# A fitted model's guesses

ML-r2SCAN+rVV10 gives Sr2Te2S5 (space group P-1) a stiffness coefficient c33 of 55 GPa. ML-DFT-r2SCAN gives CuCa2BiRh (space group P4/mmm) a transport spin polarization P_t of 1 %. ML-DFT-r2SCAN gives Pr2Ir3Ge5 (space group P4/mnc) a ρλ product along the least favorable axis of 45.1 ×10⁻¹⁶ Ω m². ML-r2SCAN+rVV10 gives the W(110)–B-terminated ZrB2(0001) interface a film–substrate separation of 1.82 angstrom. ML-r2SCAN+rVV10 predicts that Y5Mn6In4S20 (space group P4/mmm) has a crystal density of 3.97 g/cm³. ML-DFT-r2SCAN gives SbO(AsO4) (space group P212121) a maximum thickness-shear-mode (TSM) coupling coefficient k² of 0.1 %. ML-r2SCAN+rVV10 predicts that vanadium monotelluride (space group P63/mmc) has a universal anisotropy index (5G_V/G_R + K_V/K_R − 6) of 0.70. ML-r2SCAN+rVV10 predicts that Bi2Se2Te (space group R-3m) has a vib. free energy (100 K) of 7.1 meV per atom.